Approximate values from a learned model for known or invented materials

According to ML-r2SCAN, Mn$_{4}$Ir$_{2}$GaSi (space group No. 115) has an elastic constant C$_{44}$ of 120.2 GPa.
According to ML-r2SCAN, TiNiAl (space group No. 74) has an elastic constant C$_{44}$ of 104.5 GPa.
At the ML-r2SCAN level, Ca$_{4}$ZnGa (space group No. 123) shows an elastic constant C$_{44}$ of 21.2 GPa.
According to ML-r2SCAN, AgCu$_{3}$Y$_{8}$Se$_{16}$ (space group No. 160) has an elastic constant C$_{44}$ of 13.7 GPa.
At the ML-r2SCAN level, Hf$_{2}$RuGe (space group No. 123) shows an elastic constant C$_{44}$ of 60.7 GPa.
According to ML-r2SCAN, La$_{18}$Ge$_{2}$Te$_{15}$P (space group No. 12) has an elastic constant C$_{44}$ of 44.9 GPa.
At the ML-r2SCAN level, Hf$_{3}$SrP$_{4}$ (space group No. 221) shows an elastic constant C$_{44}$ of 56.6 GPa.
According to ML-r2SCAN, Y$_{5}$Ir$_{2}$ (space group No. 15) has an elastic constant C$_{44}$ of 25.0 GPa.
According to ML-r2SCAN, Mg$_{2}$ScCo$_{3}$Rh$_{6}$ (space group No. 8) has an elastic constant C$_{44}$ of 78.4 GPa.
At the ML-r2SCAN+rVV10 level, Mn$_{4}$TeSe$_{4}$ (space group No. 87) shows an elastic constant C$_{44}$ of 16.8 GPa.
At the ML-r2SCAN level, Tb$_{3}$Dy$_{21}$Ga$_{4}$Cu$_{8}$ (space group No. 191) shows an elastic constant C$_{44}$ of 29.2 GPa.
At the ML-r2SCAN+U level, GeTeO4 (space group I41md) shows an elastic constant C$_{44}$ of 88.3 GPa.